- non-crystalline Al–Ta–Bi–Ti–O (15.1 at.% Al, 13.4 at.% Ta, 3.8 at.% Bi, 2.1 at.% Ti and 65.8 at.% O): ML-r2SCAN (remark: a learned potential made the glass) static relative permittivity 15
- Mn2InMo3O8 [R-3m]: ML-r2SCAN incompressibility 166 GPa
- non-crystalline SbTeS (atomic ratio Sb:Te:S = 20:26:54): ML-r2SCAN+rVV10 (remark: a learned potential made the glass) Young's modulus 19 GPa
- junction between β-In0.5Al0.5GaO3 and β-In0.5Al1.5O3, (001) orientation, at the in-plane lattice constant of β-Ga2O3: an ML model of a dielectric-dependent hybrid + spin-orbit coupling (remark: this method failed a lab check) barrier height for holes going from the first layer to the second layer 0.5 eV
- LiAg3In4Te8 [P3121]: ML-r2SCAN formation energy from the elements -0.5 eV per atom
- non-crystalline La–Si–Bi–O (21.1 at.% La, 14.8 at.% Si, 1.1 at.% Bi and 63 at.% O): ML-r2SCAN+rVV10 (remark: a learned potential made the glass) Young's modulus 76 GPa
- CaCuScSe3(021) [Cmcm]: ML-r2SCAN ionisation energy 5.1 eV
- tetragonal AlGaAs2 (100) [zincblende (110)]/α-AlAsO4 (01-12): ML-r2SCAN+rVV10 with HSE06 band edges barrier height for holes going from the film to the substrate 3.8 eV
- Y3MnFeS7 [P63]: ML-r2SCAN (remark: without LO-TO splitting) highest optical phonon frequency at Γ 385 cm^-1
- AlSb (110) covered by NiSb2: ML-r2SCAN interfacial energy σ 0.8 J/m²
- Ca2In7Sn2(111) [C2/m]: ML-RPBE DFT-RPBE adsorption energy E_ads of O -0.3 eV
- Pd(001) on C(110) (diamond structure): ML-r2SCAN+rVV10 (remark: this method failed a lab check) work of separation (WoS) 4.4 J/m²